Estimated by a model fitted to DFT

At the estimated r2SCAN+rVV10 level, Cmcm TiSi2(021) on Cmcm TaB(010) shows a work of separation of 4.52 J/m².
At the estimated r2SCAN+rVV10 level, P-3m1 CaMg2As2(10-11)/P2_1/c Ba3P14(010) shows a work of separation of 0.4 J/m².
According to estimated r2SCAN+rVV10, P4_132 Mo3Al2C(100)/Fm-3m MgO(100) (remark: this method failed a lab check: work of separation) has a work of separation of 1.54 J/m².
At the estimated r2SCAN+rVV10 level, Fm-3m Cu(100)/C2/c Ta6S(001) shows a work of separation of 4.48 J/m².
At the estimated r2SCAN+rVV10 level, Pm-3m SrTl(100) on Pbam Ru5Si3(010) shows a work of separation of 2.54 J/m².
At the estimated r2SCAN+rVV10 level, Pm-3m LaPd3(111)/I-42m Cu2ZnSiTe4(103) (remark: this method failed a lab check: work of separation) shows a work of separation of 1.78 J/m².
According to estimated r2SCAN+rVV10, Pm-3m TiTc(100)/I4_1/a ZrGeO4(001) (remark: this method failed a lab check: work of separation) has a work of separation of 1.85 J/m².
According to estimated r2SCAN+rVV10, C2/m Nb2Se(001)/R-3m SrZrN2(10-14) (remark: this method failed a lab check: work of separation) has a work of separation of 1.44 J/m².
According to estimated r2SCAN+rVV10, P63/mmc Hf(10-10) on I4/mmm Ca4As2O(101) (remark: this method failed a lab check: work of separation) has a work of separation of 1.66 J/m².
According to estimated r2SCAN+rVV10, Cmcm ZrSi(010)/Fm-3m DyH2(110) has a work of separation of 1.65 J/m².
According to estimated r2SCAN+rVV10, Pnma NiSi(001)/P2_1/m TaS3(10-2) has a work of separation of 1.18 J/m².
At the estimated r2SCAN+rVV10 level, R-3m PdCoO2(01-12)/F-43m BP(111)B (remark: this method failed a lab check: work of separation) shows a work of separation of 1.64 J/m².